{"compound": "amorphous Y31La30Hf25Fe14 oxide", "method": "ML-r²SCAN+rVV10", "remark": "a learned potential made the glass", "formation energy per atom [eV/atom]": -3.59}
{"compound": "tetragonal Bi2Cu2LaO4Te2", "space_group": "I4/mmm", "method": "ML-r²SCAN+rVV10", "E_f [eV/atom]": -1.46}
{"compound": "Eu/c-BN(001)", "method": "ML-r²SCAN with HSE06 band edges", "remark": "this method failed a lab check", "Schottky barrier to the conduction band [eV]": 3.26}
{"compound": "CaAu5 on diamond(001)", "method": "ML-r2SCAN meta-GGA", "interfacial energy per unit area (γ_int) [J/m^2]": 4.32}
{"compound": "tetragonal AlCuGeSe4", "space_group": "I-4", "method": "ML-r2SCAN meta-GGA", "static k value": 10.1}
{"compound": "triclinic In6Mg2Sn(310) slab", "space_group": "P-1", "method": "ML-r²SCAN+rVV10", "electron work function [eV]": 3.97}
{"compound": "rhombohedral SbI3(10-11)/tetragonal HfO2(100) heterointerface", "method": "ML-r²SCAN+rVV10 with HSE06 band edges", "valence band offset (film relative to the substrate) [eV]": 1.75}
{"compound": "amorphous Si0.37Sb0.24Te0.25Se0.14", "method": "ML-r²SCAN+D3", "remark": "a learned potential made the glass", "formation energy per atom [eV/atom]": -0.01}